Surrogate-model predictions

film of ZnAs2(100) on Cu3VS4(110) by surrogate r2SCAN+rVV10 -> ideal work of separation 0.8 J m-2